Surrogate-model predictions

orthorhombic ZrGe2(001) covered by tetragonal TaMoN(001) by ML-estimated r²SCAN+rVV10 -> work of separation 1.58 J/m²
cubic MnS(100) covered by fcc Cu(110) by ML-estimated r²SCAN+rVV10 (remark: this method failed a lab check: work of separation) -> work of separation 1.55 J/m²
P6/mmm NdGa2(10-12) on I4/mcm Ta2Ni(110) by ML-estimated r²SCAN+rVV10 -> work of separation 3.64 J/m²
CuZn(110) in contact with Sn-terminated Zr2SnC(0001) by ML-estimated r²SCAN+rVV10 (remark: this method has passed no lab check, and failed one on pairs that react) -> work of separation 2.25 J/m²
γ-Mg2GeO4(110) covered by hexagonal Sc5Si3(10-10) by ML-estimated r²SCAN+rVV10 (remark: this method failed a lab check: work of separation) -> work of separation 3.31 J/m²
cubic Laves phase LuIr2(100) covered by rhombohedral LiPb(10-11) by ML-estimated r²SCAN+rVV10 -> work of separation 2.52 J/m²
tetragonal AlGaAs2(112) [zincblende (110)] covered by face-centered cubic Ac(110) by ML-estimated r²SCAN+rVV10 (remark: this method failed a lab check: work of separation) -> work of separation 1.9 J/m²
tetragonal BaTe3(101) covered by hexagonal Zn(10-10) by ML-estimated r²SCAN+rVV10 (remark: this method failed a lab check: work of separation) -> work of separation 0.65 J/m²